Estimated by a model fitted to DFT

Compound	Method	Remark	Interfacial work of separation [J/m2]
film of TiAlN₂(001) [rock salt (100)] on InGaP₂(001) [zincblende (100)]	estimated r2SCAN+rVV10	this method failed a lab check: work of separation	1.83
film of OsSb₂(010) on MgMoN₂(0001)	estimated r2SCAN+rVV10	-	1.65
I4/mmm MoSi2(001) on Pnnm Zr2Se(100)	estimated r2SCAN+rVV10	-	1.92
P63/mmc Tl(10-10) on Cmcm ZrSi2(001)	estimated r2SCAN+rVV10	-	1.17
film of Cu₂ZnSnS₄(100) on MgO(100)	estimated r2SCAN+rVV10	-	0.23
film of Th(100) on GaAs(110)	estimated r2SCAN+rVV10	this method failed a lab check: work of separation	2.05
film of hexagonal Si₃N₄(112̄0) on Te(101̄0)	estimated r2SCAN+rVV10	-	0.99
film of Zn(0001) on AgScSe₂(101̄2)	estimated r2SCAN+rVV10	this method failed a lab check: work of separation	0.71
film of Na₂HgO₂(001) on CaO(100)	estimated r2SCAN+rVV10	-	1.32
film of Au(110) on Hf₂S(0001)	estimated r2SCAN+rVV10	-	4.07
film of Sb(0001) on CuSe₂(010)	estimated r2SCAN+rVV10	-	0.4
film of TaIr₃(100) on PdSi(011)	estimated r2SCAN+rVV10	-	4.14